According to ML-HSE06, Sb at the O position in CaPb$_{2}$O$_{5}$ (Pnma, no. 62) (remark: further charges may be stable) has an E(0/1−) - E$_{VBM}$ of 1.8 eV. At the ML-HSE06 level, Sb at the S position in GeAsS (Pnna, no. 52) (remark: further charges may be stable) shows an E(0/1−) - E$_{VBM}$ of 1.5 eV.